Values estimated by a neural network for possibly hypothetical materials (not calculations)

When UBrCl6 in C2 is calculated with ML-r²SCAN+rVV10 shifted to the HSE06 gap, the ideal PCE at 0.5 μm absorber thickness (direct transitions only) is 4 %. When RbBaSrTlF6 in P-1 is calculated with ML-r²SCAN+U shifted to the HSE06 gap, the ideal PCE at 0.5 μm absorber thickness (direct transitions only) is 0 %. When PbAg2CdV2O8 in P-3 is calculated with ML-r²SCAN+U shifted to the HSE06 gap, the ideal PCE at 0.5 μm absorber thickness (direct transitions only) is 0 %. When monoclinic Tl3CeY2Te6 in C2/m, no. 12 is calculated with ML-r²SCAN+rVV10 shifted to the HSE06 gap, the ideal PCE at 0.5 μm absorber thickness (direct transitions only) is 10 %. We ran ML-r²SCAN shifted to the HSE06 gap on tetragonal BaAg2F8 in I422, no. 97 and found that its ideal PCE at 0.5 μm absorber thickness (direct transitions only) is 0 %. We ran ML-r²SCAN+rVV10 shifted to the HSE06 gap on orthorhombic C12H12HoNaO12 in C222_1, no. 20 and found that its ideal PCE at 0.5 μm absorber thickness (direct transitions only) is 0 %. We ran ML-r²SCAN+U shifted to the HSE06 gap on Sn3OF5 in P1 and found that its ideal PCE at 0.5 μm absorber thickness (direct transitions only) is 2 %. When Sr2NdCu2GaO7 in Ima2 is calculated with ML-r²SCAN shifted to the HSE06 gap, the ideal PCE at 0.5 μm absorber thickness (direct transitions only) is 2 %. We ran ML-r²SCAN+U shifted to the HSE06 gap on monoclinic Sc2GeSnO6 in C2/c, no. 15 and found that its ideal PCE at 0.5 μm absorber thickness (direct transitions only) is 0 %. When Ag2Co3F8 in C2/m is calculated with ML-r²SCAN+U shifted to the HSE06 gap, the ideal PCE at 0.5 μm absorber thickness (direct transitions only) is 0 %. We ran ML-r²SCAN shifted to the HSE06 gap on As3(NO3)2(SCN) in P-1 and found that its ideal PCE at 0.5 μm absorber thickness (direct transitions only) is 0 %. We ran ML-r²SCAN+U shifted to the HSE06 gap on orthorhombic Sr2GeO4 in Fddd, no. 70 and found that its ideal PCE at 0.5 μm absorber thickness (direct transitions only) is 0 %. We ran ML-r²SCAN+U shifted to the HSE06 gap on Mn9Mo4Pd3O32 in P63/m and found that its ideal PCE at 0.5 μm absorber thickness (direct transitions only) is 16 %. We ran ML-r²SCAN+rVV10 shifted to the HSE06 gap on S12H7FO3 in P-1 and found that its ideal PCE at 0.5 μm absorber thickness (direct transitions only) is 1 %. When tetragonal SrLiBiBr6 in P-4m2, no. 115 is calculated with ML-r²SCAN shifted to the HSE06 gap + SOC, the ideal PCE at 0.5 μm absorber thickness (direct transitions only) is 5 %. When triclinic Rb2CaHgF6 in P1, no. 1 is calculated with ML-r²SCAN shifted to the HSE06 gap, the ideal PCE at 0.5 μm absorber thickness (direct transitions only) is 0 %.